Estimates, from a fitted model

Columns: ML-estimated coefficient of thermal conductivity [W/(m K)]; ML-estimated melting temperature [K]; ML-estimated volume per atom [Å^3]; ML-estimated Debye temperature [kelvins]
Ca0.73Sr0.27F2 (Fm-3m): 4.27 1573 14.33 456
NaGd(TeO4)2: 2.58 1431 13.11 360
Ba3GaSb3: 0.86 1342 37.5 182
LaRh4P12: 7.4 1669 15.72 512
Al0.7B0.3N: 19.9 2066 9.33 1017
YNi0.97V0.03Sb: 2.63 1703 20.9 337
CoRu0.58SbSc0.42: 5.1 1458 16.69 314
ordered K0.2Li1.8Te: 2.38 1217 24.2 260